These calculated values have been blurred a little, so none is exact

approximate HSE gives a Mg-on-Hf substitution in polar orthorhombic hafnium(IV) oxide (Pca21) (remark: the host may rearrange around Mg_Hf(+1); the host may rearrange around Mg_Hf(0)) a (0/1+) charge transition level above the VBM of 0.08 eV.